Compound	Space group	Method	Stiffness matrix element C11 [GPa]
tetragonal CoRhSi	P4/nmm	ML-r2SCAN meta-GGA	297
cubic Ti6Ir16Si7	Fm-3m	ML-r2SCAN meta-GGA	407
tetragonal Hf2Be17Ir9Au3	I4/mmm	ML-r2SCAN meta-GGA	379
cubic CeZrFe4B8	Pm-3m	ML-r2SCAN meta-GGA	442